Surrogate-model predictions

the Mg(0001) (P63/mmc)/Cr2AlC(10-10) (P63/mmc) interface was studied in estimated r2SCAN+rVV10, where its work of separation equals 1.8 J m-2.
Within estimated r2SCAN+rVV10, Fm-3m Rb2PtCl6(110) on Pnma SrH2(100) is found to have a work of separation of 0.4 J m-2.
Within estimated r2SCAN+rVV10, C2/m BiSe2(10-1) on I4/mmm Ca4As2O(101) is found to have a work of separation of 1.1 J m-2.
the Ti2AlC(0001) (P63/mmc)/Co2MnSi(110) (Fm-3m) interface was studied in estimated r2SCAN+rVV10, where its work of separation equals 4.7 J m-2.
the YbPd(111) (Pm-3m)/CoPt(001) (P4/mmm) interface was studied in estimated r2SCAN+rVV10, where its work of separation equals 3.2 J m-2.
P6/mmm MgB2(10-11) on Im-3m W(111) was studied in estimated r2SCAN+rVV10, where its work of separation equals 3.5 J m-2.
Within estimated r2SCAN+rVV10, the SmRh(111) (Pm-3m)/CuAlO2(11-20) (R-3m) interface (remark: this method failed a lab check: work of separation) is found to have a work of separation of 2.1 J m-2.
the TbAs(100) (Fm-3m)/Pt2Si(101) (I4/mmm) interface was studied in estimated r2SCAN+rVV10, where its work of separation equals 1.8 J m-2.
Within estimated r2SCAN+rVV10, I-42m Cu2WS4(001) on Fm-3m K2SiF6(110) is found to have a work of separation of 0.2 J m-2.
Within estimated r2SCAN+rVV10, the Ta6S(001) (C2/c)/LiNbO2(0001) (P63/mmc) interface (remark: this method failed a lab check: work of separation) is found to have a work of separation of 1.5 J m-2.
Within estimated r2SCAN+rVV10, Cmcm Zr3AlN(001) on Cmcm Ta3N5(001) (remark: this method failed a lab check: work of separation) is found to have a work of separation of 3.3 J m-2.
the MoO2(10-1) (P21/c)/LiTl(110) (Pm-3m) interface was studied in estimated r2SCAN+rVV10, where its work of separation equals 1.5 J m-2.
Within estimated r2SCAN+rVV10, the Cu2ZnGeSe4(101) (I-42m)/GeO2(101) (P42/mnm) interface is found to have a work of separation of 0.7 J m-2.
Within estimated r2SCAN+rVV10, the SrF2(110)/Rh(001) interface (remark: this method failed a lab check: a work of adhesion's change between two substrates) is found to have a work of separation of 0.6 J m-2.
Pm-3n V3Si(100) on P213 RuSi(100) was studied in estimated r2SCAN+rVV10 (remark: this method failed a lab check: work of separation), where its work of separation equals 5.1 J m-2.
Within estimated r2SCAN+rVV10, Pnma Nb2C(201) on Pnma Ca2Ge(100) (remark: this method failed a lab check: work of separation) is found to have a work of separation of 1.8 J m-2.
Within estimated r2SCAN+rVV10, the LaSn3(100) (Pm-3m)/Rb2PtCl6(100) (Fm-3m) interface (remark: this method failed a lab check: work of separation) is found to have a work of separation of 0.5 J m-2.
Within estimated r2SCAN+rVV10, the Ta2AlC(0001) (P63/mmc)/As2Te3(001) (C2/m) interface (remark: this method failed a lab check: work of separation) is found to have a work of separation of 3 J m-2.
the Ti3Al(10-10) (P63/mmc)/PbSe(110) (Fm-3m) interface was studied in estimated r2SCAN+rVV10 (remark: this method failed a lab check: work of separation), where its work of separation equals 2.2 J m-2.
Cmcm SnSe(010) on Pm-3m SrTiO3(100) was studied in estimated r2SCAN+rVV10, where its work of separation equals 0.5 J m-2.
the Co2MnGe(110) (Fm-3m)/Th(110) (Fm-3m) interface was studied in estimated r2SCAN+rVV10, where its work of separation equals 3.2 J m-2.
Within estimated r2SCAN+rVV10, Pm-3m YPt3(100) on I-43d Cu15Si4(100) is found to have a work of separation of 4 J m-2.
the Pd3Te2(010) (Cmcm)/ZnSnP2(110) (I-42d) interface was studied in estimated r2SCAN+rVV10 (remark: this method failed a lab check: work of separation), where its work of separation equals 1.4 J m-2.
Within estimated r2SCAN+rVV10, the KNO3(11-20) (R3m)/SrBi2Ta2O9(100) (Cmc21) interface is found to have a work of separation of 0.6 J m-2.